# Predictions of a model fitted to DFT for materials that may not exist

At the ML-DFT (r2SCAN) level, YF₃ (yttrium trifluoride) (Cmcm, No. 63) shows a bandgap (r2SCAN, SOC not included) of 8.18 eV. At the ML-DFT (r2SCAN) level, Ge2N2S (P63/mmc) shows a bandgap (r2SCAN, SOC not included) of 2.10 eV. According to ML-DFT (r2SCAN), AcBrF2 (P63/mmc) has a bandgap (r2SCAN, SOC not included) of 5.59 eV. According to ML-DFT (r2SCAN), N₁₃H₈F₂O (C2/c, No. 15) has a bandgap (r2SCAN, SOC not included) of 2.47 eV. According to ML-DFT (r2SCAN), C₁₄H₂₆CdV₂O₁₄Se₂ (P-1, No. 2) has a bandgap (r2SCAN, SOC not included) of 2.30 eV. At the ML-DFT (r2SCAN) level, GeBiRuS₆ (P2₁, No. 4) shows a bandgap (r2SCAN, SOC not included) of 0.59 eV. At the ML-DFT (r2SCAN) level, BaSrOSe (P-1, No. 2) shows a bandgap (r2SCAN, SOC not included) of 2.69 eV. At the ML-DFT (r2SCAN) level, MgAu2S2 (P-1) shows a bandgap (r2SCAN, SOC not included) of 1.48 eV.